Estimates for ideal, clean interfaces

1. hexagonal ZrNi3(10-10)/monoclinic MoTe2(001): estimated r2SCAN+rVV10 work of interfacial separation 1.58 J m-2
2. rhombohedral PtCoO2(0001)/trigonal AlPO4(0001): estimated r2SCAN+rVV10 (remark: this method failed a lab check: work of separation) work of interfacial separation 2.7 J m-2
3. cubic ScPt3(110)/tetragonal La2BiO2(103): estimated r2SCAN+rVV10 work of interfacial separation 2.23 J m-2
4. Cmcm ZrSi2(010) on Fd-3m YIr2(100): estimated r2SCAN+rVV10 work of interfacial separation 5 J m-2
5. cubic La2Sn2O7(100)/orthorhombic AlGaN2(100) [wurtzite (11-20)]: estimated r2SCAN+rVV10 work of interfacial separation 1.94 J m-2
6. tetragonal ZnGeAs2(101)/monoclinic Ga2O3(100): estimated r2SCAN+rVV10 work of interfacial separation 0.38 J m-2
7. orthorhombic Cu2SnTe3(101)/cubic TbMg(100): estimated r2SCAN+rVV10 work of interfacial separation 2.25 J m-2
8. cubic LuMg(100)/hexagonal HfB2(11-20): estimated r2SCAN+rVV10 work of interfacial separation 3.89 J m-2
9. Pa-3 PdSb2(100) on P63/mmc Ta2GaC(0001): estimated r2SCAN+rVV10 work of interfacial separation 2.83 J m-2
10. orthorhombic FeAl6(001)/tetragonal CoPt(100): estimated r2SCAN+rVV10 work of interfacial separation 4.57 J m-2
11. cubic NdZn(100)/rhombohedral BaGeF6(10-10): estimated r2SCAN+rVV10 (remark: this method failed a lab check: work of separation) work of interfacial separation 1.42 J m-2
12. P-3m1 TiTe2(0001) on Fm-3m Co2MnSn(111): estimated r2SCAN+rVV10 work of interfacial separation 1.71 J m-2
13. Fd-3m Ti2C(110) on Pmmm KAuO2(010): estimated r2SCAN+rVV10 (remark: this method failed a lab check: work of separation) work of interfacial separation 1.67 J m-2
14. rhombohedral Bi(01-12)/hexagonal Tc(10-11): estimated r2SCAN+rVV10 work of interfacial separation 2.7 J m-2
15. cubic Cu3Au(100)/tetragonal Hf2Si(211): estimated r2SCAN+rVV10 work of interfacial separation 3.72 J m-2
16. I4/mcm Ir3Si(001) on I41/a CaZnF4(001): estimated r2SCAN+rVV10 (remark: this method failed a lab check: work of separation) work of interfacial separation 0.68 J m-2
17. P63/mmc Dy(10-10) on I4/mcm Cr5B3(001): estimated r2SCAN+rVV10 work of interfacial separation 3.99 J m-2
18. cubic Ti3InN(110)/monoclinic Ga2O3(100): estimated r2SCAN+rVV10 (remark: this method failed a lab check: work of separation) work of interfacial separation 2.62 J m-2
19. monoclinic Ta2Se3(10-1)/hexagonal La(0001): estimated r2SCAN+rVV10 work of interfacial separation 1.69 J m-2
20. cubic Y2C3(110)/cubic Nb(100): estimated r2SCAN+rVV10 work of interfacial separation 3.66 J m-2
21. Pm-3m TmIn3(100) on Fm-3m ZrC(100): estimated r2SCAN+rVV10 work of interfacial separation 2.39 J m-2
22. P6/mmm LaCu2(10-11) on Pnma BaCu2Se2(101): estimated r2SCAN+rVV10 (remark: this method failed a lab check: work of separation) work of interfacial separation 1.46 J m-2
23. tetragonal TaAs(103)/hexagonal PtSb(10-10): estimated r2SCAN+rVV10 work of interfacial separation 0.97 J m-2
24. tetragonal NbBO4(100)/tetragonal GeO2(110): estimated r2SCAN+rVV10 work of interfacial separation 0.71 J m-2